Surrogate-model predictions

Crystal & Functional & Remark & Work of separation [J/m²] \\
\hline
rhombohedral Ni$_3$S$_2$(10$\bar{1}$1) on cubic BaSnO$_3$(110) & ML-r2SCAN+rVV10 & this method failed a lab check: work of separation & 1.3 \\
R-3m LiPb(10-11) on Cmc21 K2Se3(010) & ML-r2SCAN+rVV10 & this method failed a lab check: work of separation & 1.5 \\
Rh(111) on N-ended Ti3AlN(001) (antiperovskite structure) & ML-r2SCAN+rVV10 & this method has passed no lab check, and failed one on pairs that react & 4.5 \\
tetragonal MoSi$_2$(001) on tetragonal MgH$_2$(101) & ML-r2SCAN+rVV10 & this method failed a lab check: work of separation & 1.4 \\
tetragonal FePt(100) on cubic RbI(110) & ML-r2SCAN+rVV10 & this method failed a lab check: work of separation & 0.5 \\
RuAl(110) deposited on Ta-terminated Ta$_2$B(001) (CuAl2 type) & ML-r2SCAN+rVV10 & this method has passed no lab check, and failed one on pairs that react & 5 \\
W(110) on ZrSi(111) (FeB structure) & ML-r2SCAN+rVV10 & this method has passed no lab check, and failed one on pairs that react & 4.3 \\
Pm-3m YZn(100) on P-6m2 TaN(11-20) & ML-r2SCAN+rVV10 & - & 3.3 \\
trigonal Ni$_2$In$_3$(0001) on monoclinic As$_2$S$_3$(010) & ML-r2SCAN+rVV10 & this method failed a lab check: work of separation & 0.5 \\
TaN(11$\bar{2}$0) [P$\bar{6}$m2] on rhombohedral RbHoS$_2$(10$\bar{1}$4) & ML-r2SCAN+rVV10 & this method failed a lab check: work of separation & 1.6 \\
D03 Fe$_3$Al(100) on tetragonal CuAu(110) & ML-r2SCAN+rVV10 & - & 3.3 \\
P63/mmc Ti2GaC(0001) on P63/mmc Ta2AlC(0001) & ML-r2SCAN+rVV10 & - & 5.7 \\
hexagonal Zn(0001) on cubic ScNiBi(110) & ML-r2SCAN+rVV10 & this method failed a lab check: work of separation & 1.5 \\
I-42d CuAlS2(110) on R-3m NaInS2(10-14) & ML-r2SCAN+rVV10 & - & 0.7 \\
CsCl-type PrCd(110) on fcc Cu(100) & ML-r2SCAN+rVV10 & - & 2.6 \\
cubic HfW$_2$(111) on perovskite Ti$_3$AlC(111) & ML-r2SCAN+rVV10 & - & 5.8 \\